# Estimates from a network trained on simulations for possibly hypothetical materials (not simulated directly)

## Pnma CuSbS2(001) on Fd-3m Ge(100)
ML-r2SCAN+rVV10 with HSE06 band edges results
valence band offset ΔE_v (positive if lower in Ge): -0.97 eV

## ZrGeTe4 (010) (Cmc21) with a Bi2Al4O9 (100) (Pbam) overlayer
ML-r2SCAN+rVV10 with HSE06 band edges results
valence band offset ΔE_v (positive if lower in ZrGeTe4): -1.41 eV

## Fm-3m Cs2TeCl6(111) on I41/amd YPO4(100)
ML-r2SCAN+rVV10 with HSE06 band edges results
valence band offset ΔE_v (positive if lower in YPO4): 1.06 eV

## CaGe2O5 (100) (P-1) with a PtAs2 (100) (Pa-3) overlayer
ML-r2SCAN+rVV10 with HSE06 band edges results
valence band offset ΔE_v (positive if lower in CaGe2O5): 3.15 eV

## F-43m GaP(110) on Fm-3m K2Pt(111)
ML-r2SCAN+rVV10 with HSE06 band edges results
valence band offset ΔE_v (positive if lower in K2Pt): -1.11 eV

## P21/m HfSe3(001) on P-3m1 CaMg2As2(0001)
ML-r2SCAN+rVV10 with HSE06 band edges results
valence band offset ΔE_v (positive if lower in CaMg2As2): -0.58 eV

## AlSb (100) (F-43m) with a LaScO3 (001) (Pnma) overlayer
ML-r2SCAN+rVV10 with HSE06 band edges results
valence band offset ΔE_v (positive if lower in AlSb): -3.49 eV

## Al2O3 (0001) (R-3c) with a La4Ti3O12 (0001) (R-3) overlayer, fit 2
ML-r2SCAN+rVV10 with HSE06 band edges results
valence band offset ΔE_v (positive if lower in Al2O3): 0.18 eV

## BeO (10-10) (P63mc) with a BiOI (001) (P4/nmm) overlayer
ML-r2SCAN+rVV10 with HSE06 band edges results
valence band offset ΔE_v (positive if lower in BeO): 1.47 eV

## MnF2 (110) (P42/mnm) with a CdF2 (111) (Fm-3m) overlayer
ML-r2SCAN+rVV10 with HSE06 band edges results
valence band offset ΔE_v (positive if lower in MnF2): -2.83 eV

## SiC (110) (F-43m) with a Nd2S3 (100) (Pnma) overlayer
ML-r2SCAN+rVV10 with HSE06 band edges results
remark: 4f levels left out
valence band offset ΔE_v (positive if lower in SiC): 0.00 eV

## Na3P (10-10) (P63/mmc) with a Bi2Te3 (0001) (R-3m) overlayer
ML-r2SCAN+rVV10 with HSE06 band edges results
valence band offset ΔE_v (positive if lower in Na3P): -0.65 eV

## CuScO2 (11-20) (P63/mmc) with a GaAs (100) (F-43m) overlayer
ML-r2SCAN+rVV10 with HSE06 band edges results
valence band offset ΔE_v (positive if lower in CuScO2): 1.66 eV

## BaSnO3 (100) (Pm-3m) with a LaScO3 (001) (Pnma) overlayer
ML-r2SCAN+rVV10 with HSE06 band edges results
valence band offset ΔE_v (positive if lower in BaSnO3): 0.41 eV

## Sr3As4 (010) (Fdd2) with a NdGaO3 (001) (Pnma) overlayer
ML-r2SCAN+rVV10 with HSE06 band edges results
remark: 4f levels left out
valence band offset ΔE_v (positive if lower in Sr3As4): -3.36 eV

## SrN2O6 (100) (Pa-3) with an In2O3 (100) (Ia-3) overlayer
ML-r2SCAN+rVV10 with HSE06 band edges results
valence band offset ΔE_v (positive if lower in SrN2O6): 1.68 eV

## GaAs (110) (F-43m) with a MgTe (11-20) (P63mc) overlayer
ML-r2SCAN+rVV10 with HSE06 band edges results
valence band offset ΔE_v (positive if lower in GaAs): -0.93 eV

## R-3m RbSmO2(0001) on P-3m1 CaZn2As2(10-11)
ML-r2SCAN+rVV10 with HSE06 band edges results
remark: 4f levels left out
valence band offset ΔE_v (positive if lower in CaZn2As2): 0.29 eV

## Si (111) (Fd-3m) with a ScAl3C3 (10-10) (P63/mmc) overlayer, fit 3
ML-r2SCAN+rVV10 with HSE06 band edges results
valence band offset ΔE_v (positive if lower in Si): 0.28 eV

## P-31m BaSb2O6(10-12) on R-3m GaGeTe(0001)
ML-r2SCAN+rVV10 with HSE06 band edges results
valence band offset ΔE_v (positive if lower in GaGeTe): -3.58 eV

## YVO4 (110) (I41/amd) with a Ga4GeO8 (20-1) (C2/m) overlayer, fit 2
ML-r2SCAN+rVV10 with HSE06 band edges results
valence band offset ΔE_v (positive if lower in YVO4): -0.13 eV

## Cs2HgO2 (001) (I4/mmm) with a SrGa4O7 (100) (C2/c) overlayer
ML-r2SCAN+rVV10 with HSE06 band edges results
valence band offset ΔE_v (positive if lower in Cs2HgO2): -0.83 eV

## HfSe2 (0001) (P-3m1) with a ZnGeO3 (0001) (R-3) overlayer
ML-r2SCAN+rVV10 with HSE06 band edges results
valence band offset ΔE_v (positive if lower in HfSe2): -1.09 eV

## TlSbTe2 (10-11) (R-3m) with a CdGeAs2 (110) (I-42d) overlayer
ML-r2SCAN+rVV10 with HSE06 band edges results
valence band offset ΔE_v (positive if lower in TlSbTe2): -0.22 eV

## Rb2PtCl6 (110) (Fm-3m) with a PbF2 (110) (Fm-3m) overlayer
ML-r2SCAN+rVV10 with HSE06 band edges results
valence band offset ΔE_v (positive if lower in Rb2PtCl6): 0.51 eV

## P-3m1 HfS2(0001) on P63/mmc Mg3BN3(10-10), fit 2
ML-r2SCAN+rVV10 with HSE06 band edges results
valence band offset ΔE_v (positive if lower in Mg3BN3): -0.95 eV

## DyCl3 (001) (Cmcm) with a LaSF (001) (P4/nmm) overlayer
ML-r2SCAN+rVV10 with HSE06 band edges results
remark: 4f levels left out
valence band offset ΔE_v (positive if lower in DyCl3): 1.57 eV

## Li2Se (110) (Fm-3m) with a Sb2S3 (100) (Pnma) overlayer
ML-r2SCAN+rVV10 with HSE06 band edges results
valence band offset ΔE_v (positive if lower in Li2Se): -0.08 eV

## F-43m BeS(110) on P21/c Ca3WO6(10-1)
ML-r2SCAN+rVV10 with HSE06 band edges results
valence band offset ΔE_v (positive if lower in Ca3WO6): 1.86 eV

## F-43m BeTe(110) on Pnma YAlO3(100)
ML-r2SCAN+rVV10 with HSE06 band edges results
valence band offset ΔE_v (positive if lower in YAlO3): 4.13 eV

## Pca21 HfO2(100) on R-3m CdCN2(11-20), fit 2
ML-r2SCAN+rVV10 with HSE06 band edges results
valence band offset ΔE_v (positive if lower in CdCN2): -1.98 eV

## Cs2S (100) (Pnma) with a BaTe (100) (Fm-3m) overlayer
ML-r2SCAN+rVV10 with HSE06 band edges results
valence band offset ΔE_v (positive if lower in Cs2S): -0.28 eV